Estimates for ideal, clean interfaces

P-4m2 AlInAs2(112) [zincblende (110)] on F-43m InP(110) | surrogate r²SCAN+rVV10 | work of separation W_sep 1.69 J/m²